Estimates, from a fitted model

ML-estimated elastic constant C11 [GPa]:
Rb2ZrCl4H2: 35.2
CeGe0.8Co0.2In5: 94
CaSeS3: 51
K2BiI3Cl2: 23.1
KSrCl3: 46.1
potassium hexabromopalladate(IV): 22.2
Fm-3m Pd0.97Sn0.03: 225
Eu3Sb9As2: 71
YIr10Mo2: 506
Nb0.89Mo0.11: 260
Fe0.12Ni0.88: 251
TaMnV: 312
tellurium monoxide: 57
Ta0.7Nb0.3P0.83: 321
ZnBrF: 75
HgHfSi3O9 (P-6c2, No. 188): 197